Learned estimates of DFT results for materials that may not exist (not first-principles results)

We ran an ML model of a dielectric-dependent hybrid with spin–orbit coupling on SrTi<sub>0.25</sub>Hf<sub>0.75</sub>O<sub>3</sub>/NaNb<sub>0.5</sub>Ta<sub>0.5</sub>O<sub>3</sub>, strained to SrHf<sub>0.25</sub>Ti<sub>0.75</sub>O<sub>3</sub> (001) (remark: this method failed a lab check) and found that its conduction band offset of NaTa<sub>0.5</sub>Nb<sub>0.5</sub>O<sub>3</sub> with respect to SrHf<sub>0.75</sub>Ti<sub>0.25</sub>O<sub>3</sub> is -1.04 eV.

We ran an ML model of a dielectric-dependent hybrid with spin–orbit coupling on β-Ga<sub>2</sub>O<sub>3</sub>/β-Ga<sub>0.5</sub>Al<sub>1.5</sub>O<sub>3</sub>, strained to β-Al<sub>1.25</sub>In<sub>0.25</sub>Ga<sub>0.5</sub>O<sub>3</sub> (010) (remark: this method failed a lab check) and found that its conduction band offset of β-Al<sub>1.5</sub>Ga<sub>0.5</sub>O<sub>3</sub> with respect to β-Ga<sub>2</sub>O<sub>3</sub> is 1.52 eV.

We ran an ML model of a dielectric-dependent hybrid with spin–orbit coupling on β-Ga<sub>2</sub>O<sub>3</sub>/β-Ga<sub>0.75</sub>Al<sub>1.25</sub>O<sub>3</sub>, strained to β-Al<sub>0.5</sub>In<sub>0.5</sub>GaO<sub>3</sub> (010) (remark: this method failed a lab check) and found that its conduction band offset of β-Al<sub>1.25</sub>Ga<sub>0.75</sub>O<sub>3</sub> with respect to β-Ga<sub>2</sub>O<sub>3</sub> is 1.19 eV.

When Pb<sub>0.5</sub>Sr<sub>0.5</sub>TiO<sub>3</sub>/AgSbO<sub>3</sub>, strained to LaAlO<sub>3</sub> (001) is calculated with an ML model of a dielectric-dependent hybrid with spin–orbit coupling (remark: this method failed a lab check), the conduction band offset of AgSbO<sub>3</sub> with respect to Sr<sub>0.5</sub>Pb<sub>0.5</sub>TiO<sub>3</sub> is -1.88 eV.